Q: What does ML-r2SCAN+rVV10 give for BaSc2Te4 [Cmcm]?
A: The energy separation between the two lowest conduction bands is 0.07 eV.

Task: estimate the ML-r²SCAN result for KSbO3 [P21/c].
Answer: energy separation between the two lowest conduction bands 0.84 eV